ML estimates for possibly hypothetical materials (not calculations):

formula  space group  functional  direct absorption edge (α = 10 μm⁻¹) [eV]
Co2Bi3Mo(PO4)6  R3  ML-r²SCAN+U shifted to the HSE06 gap  3.52
K3Sr2CaF9  P-3m1  ML-r²SCAN shifted to the HSE06 gap  9.33
C2H8Cl6KNZr  P21/c  ML-r²SCAN+rVV10 shifted to the HSE06 gap  5.22
MgV2Si21O48  C2  ML-r²SCAN+rVV10 shifted to the HSE06 gap  5.43
Rb3YSc2Se6  C2/m  ML-r²SCAN shifted to the HSE06 gap+SOC  3.20
V2Zn3NiH2O10  R-3m  ML-r²SCAN shifted to the HSE06 gap  4.36
YZr5Si5O20(BO4)  P21  ML-r²SCAN shifted to the HSE06 gap  6.57
Co2MnFe3(VO4)6  R3  ML-r²SCAN+U shifted to the HSE06 gap  2.92
CuS3Br  R-3m  ML-r²SCAN+rVV10 shifted to the HSE06 gap  3.15
Cs3RbIn2O6  C2/m  ML-r²SCAN shifted to the HSE06 gap  3.76
CsW3Br3F4  P-31c  ML-r²SCAN+U+rVV10 shifted to the HSE06 gap  4.29
MgZrNi2Bi2  I-42d  ML-r²SCAN shifted to the HSE06 gap+SOC  1.07
orthorhombic BaVS3  -  ML-r²SCAN shifted to the HSE06 gap  2.15
Ac2CaO3F2  Cccm  ML-r²SCAN+U shifted to the HSE06 gap  6.40
CrIrBr6  C2  ML-r²SCAN+rVV10 shifted to the HSE06 gap  2.88
CsLaS2O8  I41md  ML-r²SCAN shifted to the HSE06 gap  7.63
K3As6P  P41  ML-r²SCAN shifted to the HSE06 gap+SOC  2.41
Cs2Rb2HgS2  R-3m  ML-r²SCAN+rVV10 shifted to the HSE06 gap  3.17
Ba3GeO4  Pmn21  ML-r²SCAN+rVV10 shifted to the HSE06 gap  3.85
FeTi2F11  Ibam  ML-r²SCAN+U shifted to the HSE06 gap  5.34
Ag2PtO3  C2/c  ML-r²SCAN shifted to the HSE06 gap  2.60
Rb2CdI2F2  I4/mmm  ML-r²SCAN+rVV10 shifted to the HSE06 gap  4.84
C19H14F3N3  P-1  ML-r²SCAN+rVV10 shifted to the HSE06 gap  3.55
C10H11NO4Se  P-1  ML-r²SCAN+rVV10 shifted to the HSE06 gap  3.96
In2Ga4HgSe6S2  P21/c  ML-r²SCAN+rVV10 shifted to the HSE06 gap  2.90
Cu7Se3S2O19  Cc  ML-r²SCAN+U shifted to the HSE06 gap  3.31
Na2AlF5  Cmcm  ML-r²SCAN shifted to the HSE06 gap  10.07
Be4In2O7  P63/mmc  ML-r²SCAN shifted to the HSE06 gap  5.42
BeZnSi2As4  I-42m  ML-r²SCAN shifted to the HSE06 gap  2.61
Ba8Ca2U2Ti3O22  P-1  ML-r²SCAN shifted to the HSE06 gap+SOC  4.99
C13H8ClCuN5O  P21/m  ML-r²SCAN+rVV10 shifted to the HSE06 gap  4.12
CsCa2Cl5  Immm  ML-r²SCAN+rVV10 shifted to the HSE06 gap  7.09